| crystal | symmetry | system | functional | remark | result |
|---|---|---|---|---|---|
| KCaBi | Pnma | (101) surface | ML-r2SCAN+rVV10 | - | surface energy γ 0.5 J m-2 |
| Bi$_{6}$Fe$_{4}$CrAlO$_{21}$ | Pmmn | - | ML-r2SCAN+U | - | rigidity modulus 71 GPa |
| BiCr$_{2}$La$_{3}$S$_{8}$ | Amm2 | - | ML-r2SCAN+rVV10 | - | predicted band gap 0.0 eV |
| CuInHfS3 | P63/mmc | - | ML-HSE | - | predicted band gap 1.1 eV |
| amorphous Ti83W8P9 | - | - | ML-r²SCAN | a learned potential made the glass; the modulus is about 15% above a fully relaxed glass's | elastic modulus (E) 110 GPa |
| AuP$_{8}$ | P$\bar{1}$ | V$_{P}$ | ML-r2SCAN with HSE06 band edges | further charges may be stable | donor level (0/+) above E$_{v}$ 0.2 eV |
| PbZr$_{3}$N | Pm$\bar{3}$m | V$_{Zr}^{0}$, Zr-rich | ML-r²SCAN | - | formation energy E$_{f}$ 0.2 eV |
| cubic CuBr(110)/orthorhombic Pb$_{3}$O$_{4}$(100) stack | - | - | ML-r2SCAN+rVV10 | this method failed a lab check | interface separation energy 0.5 J m-2 |